Al(001) on NiGe(210) (MnP structure) by ML-r2SCAN+rVV10 (remark: this method failed a lab check) → interfacial work of separation 2.2 J/m2
Ir3As2 (R-3m), (01-12) slab by ML-r2SCAN meta-GGA → γ_surf 1.2 J/m2
AgBa8P5 (P2_1/m), Ag_i diffusion, ion charge: 3, path: the easiest by ML-HSE06 on a learned potential's paths → diffusion energy barrier 0.5 eV
Pd(001) on top of Mo2N(100) (anti-anatase structure) by ML-r2SCAN+rVV10 (remark: this method failed a lab check) → interfacial work of separation 3.8 J/m2
Au(111) on top of YVO4(110) (zircon structure) by ML-r2SCAN+rVV10 with HSE06 band edges → barrier height ΦBn 0.7 eV
AlSb (F-43m), Ir on Al's site by ML-r2SCAN+rVV10 with HSE06 band edges (remark: further charges may be stable) → ε(0/-) − Ev 0.9 eV
amorphous B50Zn50 oxide by ML-r2SCAN+rVV10 (remark: a learned potential made the glass) → E-modulus 70 GPa
Rb6IrO12 (R-3), O migration by the vacancy mechanism, charge: -2, path: the easiest by ML-r2SCAN on a learned potential's paths → diffusion energy barrier 0.9 eV
CdSrFr4Te4 (I222) by ML-r2SCAN+rVV10 → estimated band gap 2.2 eV
Pr2TeF4 (R-3m) by ML-r2SCAN meta-GGA → clamped-ion dielectric permittivity ε(∞) 4.6
TiSi/amorphous Al2O3, with 7 interfacial O atoms per nm² by ML-r2SCAN meta-GGA (remark: a learned potential made the glass) → unrelaxed W_sep 2.5 J/m2
Cu3Be on amorphous HfSiO4 by ML-r2SCAN meta-GGA (remark: a learned potential made the glass; this method failed a lab check) → Φm,eff 4.2 eV
CaZn2P2(0001) on a Cu2GeTe3(010) substrate, fit 3 by ML-r2SCAN+rVV10 (remark: this method failed a lab check) → interfacial work of separation 0.5 J/m2
melt-quenched amorphous Ge37Se19Te44 by ML-r2SCAN meta-GGA (remark: a learned potential made the glass) → low-frequency dielectric constant 21
ZnAu3Sr2Ge4 (P-4m2) by ML-r2SCAN meta-GGA → bulk modulus 78 GPa
RbP4Se2Cl6 (Pca2_1), T/K = 300 by ML-r2SCAN meta-GGA → lattice thermal conductivity κl in the absence of isotopic disorder 0.29 W/(m K)
Mn2BaP2 (I4/mmm), T/K = 300 by ML-r2SCAN meta-GGA → lattice thermal conductivity κl in the absence of isotopic disorder 6 W/(m K)
amorphous SiO2/HfO2 with a mixed-oxide dipole layer (75% Ta, 25% Ca) by ML-r2SCAN meta-GGA (remark: a learned potential made the glass; this method failed a lab check; the HfO2 is largely crystalline) → Vth shift -0.32 V
Mg₈B₅N₁₀Br (Imma), Zn replacing B by ML-r2SCAN with HSE06 band edges (remark: further charges may be stable) → ε(0/-) − Ev 2.0 eV
TaLiSiO4 (Cmcm) by ML-r2SCAN+U → enthalpy of formation -2.7 eV per atom
Sr6Sb2AsP (P2_1/c), Sb-site vacancy (V_Sb) by ML-HSE06 hybrid DFT (remark: further charges may be stable) → ε(+/0) − Ev 1.5 eV
Ta4NaK3O12 (R3m) by ML-HSE06 hybrid DFT → estimated band gap 3.8 eV
ThPb2Ba3O9 (P-3m1), (0001) slab, from the bulk band edges by ML-HSE06 hybrid DFT → E_vac − E_VBM 4.9 eV
TaPrPb2O6 (R-3) by ML-HSE06 hybrid DFT → enthalpy of formation -2.3 eV per atom
H-terminated diamond(111)–ScCu2Ga interface by ML-r2SCAN with HSE06 band edges (remark: this method failed a lab check) → barrier height ΦBn 4.6 eV
P6/mmm SrAg5(10-10) on P4/nmm SnO(001) by ML-r2SCAN+rVV10 (remark: this method failed a lab check) → interfacial work of separation 0.7 J/m2
amorphous Ta32Hf30Al24Zr14 oxide by ML-r2SCAN meta-GGA (remark: a learned potential made the glass) → low-frequency dielectric constant 17
sodium calcium phosphate (P2) by ML-r2SCAN meta-GGA → estimated band gap 5.7 eV
Pd9AuSn2 (P4/mmm) by ML-r2SCAN meta-GGA → enthalpy of formation -0.3 eV per atom
β-(AlxGa1−x)2O3 (x = 0.75)/β-Al0.5In0.25Ga1.25O3 grown on β-Al1.25Ga0.75O3(001) by an ML model of a dielectric-dependent hybrid with spin–orbit coupling (remark: this method failed a lab check) → barrier height for electrons going from β-Al1.5Ga0.5O3 to β-Al0.5In0.25Ga1.25O3 -1.3 eV
amorphous Sb93Ge7 oxynitride with 65% N by ML-r2SCAN with HSE06's shift (remark: a learned potential made the glass; this method failed a lab check) → estimated Tauc optical gap 2.3 eV
melt-quenched amorphous As27Sb3Se29Te41 by ML-r2SCAN+rVV10 (remark: a learned potential made the glass) → E-modulus 17 GPa